Approximate values: calculated results with some random noise added.

The approximate DFT-HSE06 number for the interface segregation energy E_seg with respect to bulk Ge of In in place of Ge or Si at the interface of Si0.5Ge0.5 on Ge(001) (1.55×10¹⁴ per cm²) (remark: the alloy is an ordered stand-in) is -0.04 eV.
[approximate DFT-HSE06] The interface segregation energy E_seg with respect to bulk Si for substitutional As on Ge or Si sites at the Si₀.₇₅Ge₀.₂₅/Si(110) interface (1.19×10¹⁴ per cm²) (remark: the alloy is an ordered stand-in) is about -0.11 eV.
Density functional theory with approximate DFT-r2SCAN puts the interface segregation energy E_seg with respect to bulk Si for Mg in place of Ge or Si at the interface of Ge on Si(110) (0.8×10¹⁴ per cm²) at about -0.99 eV.
We report the approximate DFT-r2SCAN interface segregation energy E_seg with respect to bulk Si for an interstitial Na atom at the Si₀.₅Ge₀.₅-on-Si(111) interface (0.65×10¹⁴ per cm²) (remark: the alloy is an ordered stand-in) as about -0.3 eV.
The predicted interface segregation energy E_seg with respect to bulk Si for the Ge/Si(001) heterostructure with an interfacial Ge or Si atom replaced by Te (0.84×10¹⁴ per cm²), using approximate DFT-r2SCAN, is 0.05 eV.
What does approximate DFT-r2SCAN give for the interface segregation energy E_seg with respect to bulk Si of Zn_Si at the GaP/Si(001) heterointerface (0.84×10¹⁴ per cm²)? -1.26 eV.
Result for the Ge/Si(001) heterostructure with an interfacial Ge or Si atom replaced by Mg (0.84×10¹⁴ per cm²), approximate DFT-r2SCAN level, interface segregation energy E_seg with respect to bulk Ge: about 0.1 eV.
Approximate DFT-HSE06 puts the interface segregation energy E_seg with respect to bulk Si for Cu as an interstitial at the interface of Ge on Si(110) (1.59×10¹⁴ per cm²) (remark: another sort of site lies lower) at 0.09 eV.
For Bi in place of As or P at the interface of In0.5Al0.5As on InP(001) (0.72×10¹⁴ per cm²), approximate DFT-r2SCAN gives the interfacial segregation energy relative to bulk InP as about -0.03 eV.
Using approximate DFT-r2SCAN, we find that the interface segregation energy E_seg with respect to bulk Si for Mg in place of Ge or Si at the interface of Si0.5Ge0.5 on Si(111) (1.95×10¹⁴ per cm²) (remark: the alloy is an ordered stand-in) is -0.49 eV.
Next is substitutional S on Ge or Si sites at the Si₀.₇₅Ge₀.₂₅/Si(001) interface (1.69×10¹⁴ per cm²) (remark: the alloy is an ordered stand-in), where approximate DFT-r2SCAN puts the interfacial segregation energy relative to bulk Si₀.₇₅Ge₀.₂₅ at about 0.0 eV.
[approximate DFT-r2SCAN] The interfacial segregation energy relative to bulk GaN for Be substituting for Al or Ga at the Al₀.₂₅Ga₀.₇₅N/GaN(0001) interface (0.95×10¹⁴ per cm²) is about -0.09 eV.
What does approximate DFT-r2SCAN give for the interface segregation energy E_seg with respect to bulk Ge of the Ge/Si(001) heterostructure with an interfacial Ge or Si atom replaced by Sn (1.69×10¹⁴ per cm²)? about 0.01 eV.
System: N_Ge or N_Si at the interface between Si and the Si₀.₇₅Ge₀.₂₅(001) substrate (0.83×10¹⁴ per cm²) (remark: another sort of site lies lower; the alloy is an ordered stand-in; a nearly equal site gives another shift); functional: approximate DFT-r2SCAN; interfacial segregation energy relative to bulk Si₀.₇₅Ge₀.₂₅: -0.03 eV.
The interfacial segregation energy relative to bulk Si₀.₅Ge₀.₅ that approximate DFT-r2SCAN assigns to Cl as an interstitial at the interface of Si0.5Ge0.5 on Ge(001) (1.55×10¹⁴ per cm²) (remark: the alloy is an ordered stand-in) is about -0.07 eV.
